Calculated results with some random noise added

We ran approximate HSE06 on a nearest-neighbor pair of a lithium interstitial and sulfur in place of one oxygen atom in monoclinic HfO2 (remark: S_O–Li_i(+7) may not be converged; S_O–Li_i(+5) may not be converged; the host may rearrange around S_O–Li_i(+7); a level of S_O–Li_i may be missing) and found that its distance of the +7/+5 level below the conduction band is 5.01 eV.